Properties predicted by machine learning for real and hypothetical materials:

| formula | symmetry | theory | refractive index |
|---|---|---|---|
| ordered InSnSiAs$_{0.2}$P$_{0.8}$ | Pmn2$_{1}$, No. 31 | ML-r2SCAN, of the electrons alone, at long wavelengths | 3.58 |
| Y$_{5}$Ir$_{2}$O$_{12}$ | C2/m, No. 12 | ML-r2SCAN and HSE06 | 2.39 |
| Sr$_{4}$MgS$_{5}$ | Immm, No. 71 | ML-r2SCAN | 2.11 |
| LaY$_{3}$Sc$_{4}$O$_{12}$ | Pm, No. 6 | ML-r2SCAN | 2.11 |
| Sr$_{2}$Ag$_{2}$ZnO$_{2}$Se$_{2}$ | Cmce, No. 64 | ML-HSE06 | 2.39 |
| CsBi(SO$_{4}$)Cl$_{2}$ | P2$_{1}$2$_{1}$2$_{1}$, No. 19 | ML-r2SCAN | 1.72 |
| BeZnGe$_{2}$N$_{4}$ | I$\bar{4}$, No. 82 | ML-r2SCAN | 2.32 |
| VFeCuO$_{5}$ | P1, No. 1 | ML-r2SCAN+U and HSE06 | 2.24 |
| Li$_{8}$ThSn$_{3}$Se$_{12}$ | C2/m, No. 12 | ML-r2SCANh, of the electrons alone, at long wavelengths | 2.54 |
| BiOCl | P4/nmm | ML-HSE06 | 2.31 |
| AgMgAs$_{3}$O$_{9}$ | P$\bar{1}$, No. 2 | ML-HSE06 | 1.77 |
| ordered Cs$_{0.5}$K$_{0.5}$C$_{2}$N$_{3}$ | C2/c, No. 15 | ML-r2SCAN and HSE06 | 1.549 |
| Pb2HfWO6 | I-4m2 | ML-HSE06 | 2.56 |
| Er$_{3}$AgSiS$_{7}$ | P6$_{3}$, No. 173 | ML-HSE06 | 2.56 |
| RbY(NH$_{2}$)$_{4}$ | P4/n, No. 85 | ML-r2SCAN and r2SCAN+rVV10 | 1.69 |
| Li$_{5}$(GaF$_{4}$)F$_{4}$ | I$\bar{4}$, No. 82 | ML-HSE06 | 1.381 |
| Tl$_{2}$BaSnTe$_{4}$ | Pnma, No. 62 | ML-r2SCAN | 3.14 |
| MgV$_{2}$O(RuO$_{4}$)$_{2}$ | Cm, No. 8 | ML-HSE06 | 2.63 |
| Ac(HF)(BF4)2F | P21/m | ML-r2SCAN | 1.395 |
| Ba$_{2}$HfS$_{4}$ | I4/mmm, No. 139 | ML-HSE06 | 2.41 |
| K$_{9}$Al$_{2}$GaP$_{6}$ | Cc, No. 9 | ML-HSE06, of the electrons alone, at long wavelengths | 2.27 |
| Ra$_{3}$Si$_{4}$NiPo$_{3}$P$_{4}$ | F$\bar{4}$3m, No. 216 | ML-HSE06 | 3.35 |
| CsNbF$_{6}$ | R$\bar{3}$, No. 148 | ML-HSE06 | 1.450 |
| La2WO6 | P321 | ML-r2SCAN | 2.10 |
| ScCrO3 | R-3c | ML-PBEsol+U | 2.45 |
| GaF$_{3}$ | C2/c, No. 15 | ML-HSE06 | 1.453 |
| Li$_{2}$VAsPO$_{8}$ | P$\bar{3}$m1, No. 164 | ML-HSE06 | 1.79 |
| Y$_{6}$Sb$_{4}$CO$_{20}$ | P$\bar{1}$, No. 2 | ML-HSE06 | 1.92 |
| TiCd3Si2N6 | Pna21 | ML-r2SCANh, of the electrons alone, at long wavelengths | 2.37 |
| Pb$_{2}$(CsO$_{3}$)Br | P321, No. 150 | ML-HSE06 | 1.93 |
| SnLa$_{3}$Mn$_{2}$Cr$_{2}$O$_{12}$ | C2, No. 5 | ML-HSE06 | 2.43 |
| YCrMoO6 | Pna21 | ML-HSE06 | 2.28 |